Values estimated by a neural network for possibly hypothetical materials (not first-principles results):

crystal  space group  theory  incompressibility [GPa]
ordered Ti₀.₈Zr₀.₂N  R3̄m  ML-DFT-r2SCAN  285